Machine-learning estimates, not calculations

{"compound": "beta-Ga₂O₃", "space_group": "#12", "system": "Ba–Li complex (Ba_{Ga}–Li_{Ga})", "method": "ML-predicted hybrid DFT (HSE06)", "remark": "shallow levels aren't counted", "(+/0) charge transition level above the VBM [eV]": 1.05}
{"compound": "baddeleyite (ZrO₂)", "system": "Re–N complex (Re_{Zr}–Nᵢ)", "method": "ML-estimated hybrid DFT (HSE06)", "remark": "shallow levels aren't counted", "(5+/4+) charge transition level above the VBM [eV]": 1.19}
{"compound": "monoclinic HfO2", "space_group": "P21/c", "system": "In on Hf's site next to K on Hf's site", "method": "estimated hybrid DFT (HSE06)", "remark": "shallow levels aren't counted", "(−/2−) charge transition level above the VBM [eV]": 1.28}